Surrogate-model predictions

surrogate r2SCAN+rVV10 run on Pm-3m scandium trialuminide (100)/Cc copper germanium selenide (010) interface (remark: this method failed a lab check: work of separation) finished: work of separation = 1.54 J m-2
surrogate r2SCAN+rVV10 run on P4/nmm lanthanum copper oxyselenide (101)/Pnma barium bromide (001) interface finished: work of separation = 0.57 J m-2